RbCaPuAgPb4Se8 in C2/m / ML-r2SCAN meta-GGA / non-SOC r2SCAN band gap: 0.25 eV
RbNa4CuAs2 in P63/mmc / ML-r2SCAN meta-GGA / non-SOC r2SCAN band gap: 0.64 eV
SrSn(TaO4)2 in P-1 / ML-r2SCAN meta-GGA / non-SOC r2SCAN band gap: 4.12 eV
Sr2CaGa2As4 in C2/m / ML-r2SCAN meta-GGA / non-SOC r2SCAN band gap: 0.22 eV
HgSrO2 in C2/m / ML-r2SCAN meta-GGA / non-SOC r2SCAN band gap: 2.71 eV
C11H9CuICl3O in P-1 / ML-r2SCAN meta-GGA / non-SOC r2SCAN band gap: 1.65 eV
Rb2SrBeH6 in Pmc21 / ML-r2SCAN meta-GGA / non-SOC r2SCAN band gap: 4.00 eV
Rb2GeAt6 in P63mc / ML-r2SCAN meta-GGA / non-SOC r2SCAN band gap: 0.43 eV
C8H9IN2O4 in P-1 / ML-r2SCAN meta-GGA / non-SOC r2SCAN band gap: 2.65 eV
SrN2F2 in C2/m / ML-r2SCAN meta-GGA / non-SOC r2SCAN band gap: 6.75 eV
RbCOF3 in P21/c / ML-r2SCAN meta-GGA / non-SOC r2SCAN band gap: 7.28 eV
KAuTiS3 in P21/m / ML-r2SCAN meta-GGA / non-SOC r2SCAN band gap: 0.18 eV
C8F8N4O2 in P-1 / ML-r2SCAN meta-GGA / non-SOC r2SCAN band gap: 3.49 eV
Mg3Te2Se in Imm2 / ML-r2SCAN meta-GGA / non-SOC r2SCAN band gap: 2.91 eV
BaP2Te2Se6 in P-1 / ML-r2SCAN meta-GGA / non-SOC r2SCAN band gap: 0.98 eV
Mg2Cd3Se5 in I-4m2 / ML-r2SCAN meta-GGA / non-SOC r2SCAN band gap: 1.85 eV
Mn4Zn3Ta2O12 in C2/c / ML-r2SCAN meta-GGA / non-SOC r2SCAN band gap: 1.81 eV
AuAlSe2 in Cmme / ML-r2SCAN meta-GGA / non-SOC r2SCAN band gap: 1.87 eV
C16H14Cl2N2O2 in P-1 / ML-r2SCAN meta-GGA / non-SOC r2SCAN band gap: 2.80 eV
Ra2CdSO6 in P-1 / ML-r2SCAN meta-GGA / non-SOC r2SCAN band gap: 2.82 eV
KNbBr6 in F-43m / ML-r2SCAN meta-GGA / non-SOC r2SCAN band gap: 1.53 eV
Li6PS5I in Cc / ML-r2SCAN meta-GGA / non-SOC r2SCAN band gap: 2.78 eV
Ca3(BO3)P in P63/mmc / ML-r2SCAN meta-GGA / non-SOC r2SCAN band gap: 2.81 eV
Zn3TiO5 in P4/ncc / ML-r2SCAN meta-GGA / non-SOC r2SCAN band gap: 2.47 eV